Properties predicted by machine learning for possibly hypothetical materials

According to ML-r2SCAN+rVV10 shifted to the HSE06 gap, BiSbTe3 in #162 has an optical absorption edge at 1 μm⁻¹ (direct transitions only) of 0.86 eV.